All results below come from a machine-learned surrogate that estimates what the named method would give; none is a calculation or measurement. Some random noise has been added.

According to estimated HSE06, the pair stabilization energy (energy saved by combining two neutral defects into a neutral complex) for the 1NN complex of the Au-on-Si substitution with the Ag_Ge substitutional defect in SiGe equals about 0.91 eV.
For a system consisting of one Y atom in place of a host Si atom paired with a single Sc atom replacing Si at nearest-neighbour distance in SiGe, ordered as zinc blende (the real alloy is random), the estimated HSE06 neutral-pair binding energy (positive when the pair is more stable than its separate neutral parts) is about 1.35 eV.
The predicted pairwise binding energy for Cu on the Ge sublattice and substitutional Ni on the Ge site side by side in SiGe, ordered as zinc blende (the real alloy is random) (remark: all defects neutral), using estimated HSE06, is 0.3 eV.
Within the estimated HSE06 approximation, the interstitial trapping energy (energy before capture minus energy after, neutral charge states throughout) for an extra Cr atom between lattice sites added to a dopant-vacancy complex of composition Te3V in Ge (Fd-3m) takes the value 1.4 eV.
Method: estimated HSE06; property: incremental binding energy (separate cluster and interstitial minus the combined complex, all neutral); structure: the Al3V cluster in silicon after capturing the Na_i defect; value: about 1.9 eV.
Turning to substitutional Se on the Ge site and Bi substituting for Ge on neighbouring sites in SiGe (remark: all defects neutral), the estimated HSE06 pair binding energy amounts to about -0.1 eV.
For Co at a site normally held by Ge next to the Ta interstitial in Ge (Fd-3m) (remark: all defects neutral), estimated HSE06 gives the pair binding energy as 2.8 eV.
Evaluating the capture energy (drop in energy on adding one neutral interstitial to the neutral cluster) for the complex formed when Co at an interstitial site joins a monovacancy with one Ga substituted in its first shell in germanium with estimated HSE06 gives about 3.7 eV.
With estimated HSE06, the defect-defect binding energy for Zr at an interstitial site directly beside Sc on the Si sublattice in SiGe (F-43m) (remark: all defects neutral) is 2.33 eV.
[estimated HSE06] The interstitial binding energy (relative to the existing neutral cluster and a distant neutral interstitial, positive if bound) for the Au_i defect bound to the Bi4V complex in silicon is about 1.1 eV.
As for the nearest-neighbour pair of an interstitial Zn atom and the Ca_Ge substitutional defect in SiGe, ordered as zinc blende (the real alloy is random), the neutral-pair binding energy (positive when the pair is more stable than its separate neutral parts) with estimated HSE06 comes out at 2.67 eV.
The short answer is that the estimated HSE06 neutral-pair binding energy (positive when the pair is more stable than its separate neutral parts) for germanium containing one Y atom in place of a host Ge atom and the S-on-Ge substitution as nearest neighbours is about 2.6 eV.
In this work, the binding energy for a single Cr interstitial in the first coordination shell of a substitutional C atom in Si (remark: all defects neutral) at the estimated HSE06 level is -0.11 eV.
